At the ML-HSE06 hybrid DFT level, the (001) surface of Na2O7Se2 (space group P2_1/c) (from the bulk band edges) shows an ionization energy of 9.0 eV.
According to ML-r²SCAN+rVV10, Td-MoTe2/ML GeSe has a unrelaxed work of separation of 0.3 J/m².
At the ML-r2SCAN meta-GGA level, TiRuRhIr (space group Pmmm) shows a shear modulus of 145 GPa.
At the ML-r2SCAN meta-GGA level, Gd4Hf3O12 (space group P-1) (remark: without LO-TO splitting) shows a highest zone-center phonon frequency of 711 cm-1.
At the ML-r2SCAN meta-GGA level, BH2O4V (space group P-3) shows a predicted band gap of 0.7 eV.
According to ML-HSE06 hybrid DFT, Si(Sb) in AlIr2SbTi2 (space group Pm) (remark: further charges may be stable) has a transition level above valence band (+1/0) of 0.1 eV.
According to ML-GGA-PBEsol, the (111) surface of BaGe2Zn6 (space group P4/mmm) has a work function of 3.7 eV.
According to ML-HSE06 with spin–orbit coupling, a GaAs/AlAs1−xSbx (x = 0.625) heterostructure, (110) orientation, at the in-plane lattice constant of GaSb (remark: this method failed a lab check) has a hole barrier from the first layer into the second of 0.2 eV.
According to ML-r²SCAN+rVV10, Ge0.35Si0.16Sb0.15Se0.34 glass (remark: a learned potential made the glass) has a density of 4.6 g/cm³.
According to ML-r²SCAN+rVV10, C24H16Cu2CoI4N8 (space group P-1) has a formation energy of 0.1 eV/atom.
According to ML-r2SCAN meta-GGA, ZrTi4Ni3MoRu (space group P4/mmm) has a formation energy of -0.4 eV/atom.
At the ML-r²SCAN+rVV10 level, amorphous Y52Se34Te14 (remark: a learned potential made the glass) shows a density of 5.3 g/cm³.
According to ML-HSE06 hybrid DFT, Bi7LaO24Zr6 (space group P1) has a predicted band gap of 4.1 eV.
According to ML-r²SCAN+rVV10, monolayer MoSSe (Se side down) on RhTe2 has a unrelaxed work of separation of 0.3 J/m².
According to ML-r²SCAN+rVV10, Ni(001)/Ta-terminated Ta2N(0001) (remark: this method failed a lab check) has a work of separation of 5.9 J/m².
According to ML-r²SCAN+rVV10, K6I5Cl (space group C2/m) has a mean electron effective mass of 0.4 m_e.
At the ML-r2SCAN meta-GGA level, the (101) surface of B2BeGaMoN5 (space group P2_1) shows a surface energy of 2.0 J/m2.
At the ML-r2SCAN meta-GGA level, the (015) surface of Au2Cu4ScSr (space group Amm2) shows a surface energy of 1.0 J/m2.
According to ML-r²SCAN+rVV10, Sn(100) on CaF2(110) (fluorite structure) (remark: this method failed a lab check) has a work of separation of 0.3 J/m².
At the ML-r2SCAN meta-GGA level, the Br impurity in Mo at T = 750 K shows a free energy of segregation to grain boundaries of -1.7 eV.
According to ML-r²SCAN+rVV10 with HSE06 band edges, the Al2O3(01-12) (R-3c)/CaMg2Sb2(0001) (P-3m1) heterojunction, fit 2 has a valence offset (film less substrate) of -4.6 eV.
According to ML-r2SCAN meta-GGA, AlNi5Pd4 (space group Cmmm) has a shear modulus of 71 GPa.
At the ML-r2SCAN meta-GGA level, the (0001) surface of Ge3Th5 (space group P6_3/mcm) shows a surface energy of 1.2 J/m2.
At the ML-r²SCAN+rVV10 level, Zr0.65Ge0.35O2 glass (remark: a learned potential made the glass) shows a formation energy of -3.0 eV/atom.
According to ML-r²SCAN+rVV10, the InSiS3 homobilayer (remark: this method failed a lab check) has a work of separation of 0.24 J/m².
At the ML-r2SCAN meta-GGA level, non-crystalline Co0.49Fe0.18Ta0.17Cu0.16 (remark: a learned potential made the glass; the modulus is about 15% above a fully relaxed glass's) shows a Young's modulus of 152 GPa.
At the ML-r²SCAN+rVV10 with HSE06 band edges level, Re(0001) on KBr(110) (rock salt structure) shows an electron barrier of 2.1 eV.
According to ML-HSE06 with spin–orbit coupling, Si/Si0.375Ge0.625 on Si0.34375Ge0.65625(001) (remark: this method failed a lab check) has an electron barrier from the first layer into the second of 0.6 eV.
At the ML-r2SCAN meta-GGA level, the (100) surface of As4BaCsIr4 (space group Amm2) shows a surface energy of 0.4 J/m2.
According to ML-r²SCAN+rVV10 with HSE06 band edges, Ga vacancy in Cu2InGaTe2Se2 (space group C2) (in the growth that favours it most) (remark: further charges may be stable) has a formation energy with Fermi level in mid gap of 1.5 eV.
At the ML-HSE06 with spin–orbit coupling level, an InAs/InxAl1−xSb (x = 0.3125) heterostructure, (001) orientation, at the in-plane lattice constant of GaSb (remark: this method failed a lab check) shows an electron barrier from the first layer into the second of 1.4 eV.
At the ML-HSE06 hybrid DFT level, AlIr3LiSn2Ta3 (space group Imm2) shows a predicted band gap of 1.4 eV.